Surrogate-model predictions

WB(112) covered by Cd(0001) | ML-r²SCAN+rVV10 (remark: this method has passed no lab check, and failed one on pairs that react) | ideal work of separation (W_sep) 1.74 J/m2
NiSi(001)/SrSn(010) interface | ML-r²SCAN+rVV10 | separation work 1.61 J/m2
YB-terminated YB2(11−21) covered by K(110) | ML-r²SCAN+rVV10 (remark: this method has passed no lab check, and failed one on pairs that react) | ideal work of separation (W_sep) 0.87 J/m2
Re(0001)/InI(010) interface | ML-r²SCAN+rVV10 (remark: this method failed a lab check: work of separation) | separation work 1.26 J/m2
ZrS3(001)/rhombohedral Ga2O3(01-12) interface | ML-r²SCAN+rVV10 | separation work 0.38 J/m2
Pt2Si3(0001)/BaCu4S3(010) interface | ML-r²SCAN+rVV10 (remark: this method failed a lab check: work of separation) | separation work 1.06 J/m2
LaNi2(111)/Al(111) interface | ML-r²SCAN+rVV10 | separation work 2.56 J/m2
P63/mmc Ru(0001) on I4/mmm Y2BiO2(001) | ML-r²SCAN+rVV10 | separation work 3.14 J/m2
PdAs2(100)/CoPt(001) interface | ML-r²SCAN+rVV10 | separation work 3.05 J/m2
P63/mmc AuSn(0001) on R-3m Bi2Te3(0001) | ML-r²SCAN+rVV10 (remark: this method failed a lab check: work of separation) | separation work 0.81 J/m2
Re(10-10)/ZrN(100) interface | ML-r²SCAN+rVV10 | separation work 3.15 J/m2
SrNbO3(010)/NbIr(110) interface | ML-r²SCAN+rVV10 | separation work 3.82 J/m2
Mo3Si(111)/Cu(100) interface | ML-r²SCAN+rVV10 | separation work 3.53 J/m2
B-terminated ReB2(0001) covered by Ni(001) | ML-r²SCAN+rVV10 (remark: this method has passed no lab check, and failed one on pairs that react) | ideal work of separation (W_sep) 4.51 J/m2
PdAs2(110)/Mg2GeO4(110) interface | ML-r²SCAN+rVV10 (remark: this method failed a lab check: work of separation) | separation work 1.46 J/m2
PbF2(110) covered by Ru(0001) | ML-r²SCAN+rVV10 (remark: this method failed a lab check: a work of adhesion's change between two substrates) | ideal work of separation (W_sep) 0.93 J/m2